Values estimated by a neural network for possibly hypothetical materials

ScPSe₃O (P1̄), Tb-on-Sc substitution / ML-r2SCAN+rVV10 with HSE06 band edges (remark: further charges may be stable; 4f levels left out) / transition level ε(+/0) measured from the VBM 0.1 eV
yttrium molybdate (P2₁/c), O self-interstitial / ML-r2SCAN with HSE06 band edges (remark: further charges may be stable) / transition level ε(+/0) measured from the VBM 1.5 eV